Neural-network predictions (not calculations)

ML-r²SCAN run on Ba₂Cr₂CdFe₄S₁₂ [P2/m, No. 10] finished: electron band mass = 7 mₑ
ML-GGA-PBEsol run on GdFe₂Ge₂ [I4/mmm, No. 139] finished: room-temperature resistivity = 24 μΩ-cm
ML-r²SCAN+rVV10 run on Ta₆Nb₃Bi₂S₃ [P2₁/m, No. 11] finished: estimated energy gap = 0.0 eV
ML-r²SCAN run on Li₄Y₄Sc₂CuGe₁₀ [P4̄m2, No. 115] finished: estimated energy gap = 0.0 eV
ML-r²SCAN+rVV10 with HSE06 band edges run on CuZn₂AlSe₄ [P1̄, No. 2], Si incorporated on the Al sublattice (Si_Al) (remark: further charges may be stable) finished: E(1+/0) - E_VBM = 2.0 eV
ML-HSE06, on the structure from r²SCAN run on zirconium phosphate sulfate [Pc, No. 7] finished: electronic contribution to the relative permittivity at the HSE06 level = 2.6
ML-r²SCAN+U run on thallium(I) orthoborate [P6₃/m, No. 176] finished: E_form = -1.4 eV/atom
ML-r²SCAN+rVV10 run on Sr (111) bonded to MoN (101̄0) (remark: this method failed a lab check) finished: work of separation W_sep = 1.9 J/m2